Estimated by a model fitted to DFT

| compound | functional | remark | work of separation [J/m²] |
|---|---|---|---|
| niobium digermanide (10-10) (P6222)/lutetium tantalate (010) (P2/c) | ML-predicted r2SCAN+rVV10 | this method failed a lab check: work of separation | 1.06 |
| LaRh(001) (Cmcm)/niobium digermanide (10-10) (P6222) | ML-predicted r2SCAN+rVV10 | - | 2.52 |